Surrogate-model predictions

## Cu (001)–La₂SiO₅ (1̄01) (X1 oxyorthosilicate structure) interface
ML-predicted r2SCAN+rVV10 results
remark: this method failed a lab check: a work of adhesion's change between two substrates
reversible work per unit area to separate the interface into two free surfaces: 1 J m-2

## film of MoSi₂ (101) [I4/mmm] on Ba₂SnO₄ (001) [I4/mmm]
ML-predicted r2SCAN+rVV10 results
remark: this method failed a lab check: work of separation
work per unit area to separate the interface into two free surfaces: 1.3 J m-2